Machine-learning estimates, not calculations

Im-3m Na(100) on C2/c MgGeO3(110) by ML-r2SCAN+rVV10 (remark: this method failed a lab check: work of separation) → work of separation 0.67 J m-2
TiH<sub>2</sub>(101) (I4/mmm)/TiC(100) (Fm-3m) junction by ML-r2SCAN+rVV10 → work of separation 2.24 J m-2
RuB<sub>2</sub>(110) (Pmmn)/NdPdBi(110) (F-43m) junction by ML-r2SCAN+rVV10 (remark: this method failed a lab check: work of separation) → work of separation 2.32 J m-2
P63/mmc Zr(0001) on I-4 Zr3Te(100) by ML-r2SCAN+rVV10 → work of separation 2.89 J m-2
LiO(11-20) (P6<sub>3</sub>/mmc)/Sr<sub>3</sub>V<sub>2</sub>O<sub>8</sub>(01-12) (R-3m) junction by ML-r2SCAN+rVV10 → work of separation 1.21 J m-2
SrCl<sub>2</sub>(111) (Fm-3m)/Ba<sub>3</sub>V<sub>2</sub>O<sub>8</sub>(0001) (R-3m) junction by ML-r2SCAN+rVV10 → work of separation 0.24 J m-2
CdS(0001)A (P6<sub>3</sub>mc)/GaAs(111)A (F-43m) junction by ML-r2SCAN+rVV10 → work of separation 0.87 J m-2
Pt(001) in contact with Y<sub>2</sub>SiO<sub>5</sub>(−111) by ML-r2SCAN+rVV10 (remark: this method failed a lab check: a work of adhesion's change between two substrates) → work of separation 1.56 J m-2
Er<sub>2</sub>O<sub>2</sub>Se(01-11) (P-3m1)/Tm<sub>2</sub>O<sub>2</sub>S(01-11) (P-3m1) junction by ML-r2SCAN+rVV10 → work of separation 1.62 J m-2
Tm<sub>2</sub>O<sub>2</sub>S(0001) (P-3m1)/GaPO<sub>4</sub>(0001) (P3<sub>1</sub>21) junction by ML-r2SCAN+rVV10 → work of separation 1.47 J m-2
Im-3m Ta(110) on Fd-3m HfW2(111) by ML-r2SCAN+rVV10 → work of separation 6.05 J m-2
Fd-3m Y2Ti2O7(100) on P42/nmc ZrO2(001) by ML-r2SCAN+rVV10 → work of separation 2.05 J m-2
CuPN<sub>2</sub>(100) (I-42d)/CaCd<sub>2</sub>P<sub>2</sub>(0001) (P-3m1) junction by ML-r2SCAN+rVV10 → work of separation 1.51 J m-2
Cu(111) in contact with BaWO<sub>4</sub>(001) by ML-r2SCAN+rVV10 (remark: this method failed a lab check: a work of adhesion's change between two substrates) → work of separation 0.58 J m-2
Nb<sub>5</sub>Ge<sub>3</sub>(211) (I4/mcm)/Be(0001) (P6<sub>3</sub>/mmc) junction by ML-r2SCAN+rVV10 → work of separation 3.19 J m-2
F-43m ScPdSb(100) on P42/mnm MgF2(110) by ML-r2SCAN+rVV10 → work of separation 0.68 J m-2
Nb(110) on B-ended ReB2(0001) (rhenium diboride structure) by ML-r2SCAN+rVV10 (remark: this method has passed no lab check, and failed one on pairs that react) → work of separation 4.83 J m-2
ZrRh<sub>3</sub>(100) (Pm-3m)/Ca<sub>2</sub>AsI(10-14) (R-3m) junction by ML-r2SCAN+rVV10 (remark: this method failed a lab check: work of separation) → work of separation 1.91 J m-2
TlInSe<sub>2</sub>(100) (I4/mcm)/Ag<sub>2</sub>BaSnS<sub>4</sub>(100) (I222) junction by ML-r2SCAN+rVV10 → work of separation 0.7 J m-2
CuGaS<sub>2</sub>(101) (I-42d)/InF<sub>3</sub>(01-12) (R-3c) junction by ML-r2SCAN+rVV10 → work of separation 0.89 J m-2
Sn(100) in contact with SrO(001) by ML-r2SCAN+rVV10 (remark: this method failed a lab check: a work of adhesion's change between two substrates) → work of separation 0.67 J m-2
Pm-3m FeNi3(110) on P4/mmm TiAl(001) by ML-r2SCAN+rVV10 → work of separation 5.24 J m-2
ZrRh<sub>3</sub>(100) (Pm-3m)/ZrS<sub>3</sub>(001) (P2<sub>1</sub>/m) junction by ML-r2SCAN+rVV10 (remark: this method failed a lab check: work of separation) → work of separation 2.25 J m-2
Ru(10-10) (P6<sub>3</sub>/mmc)/Lu(10-11) (P6<sub>3</sub>/mmc) junction by ML-r2SCAN+rVV10 → work of separation 4.59 J m-2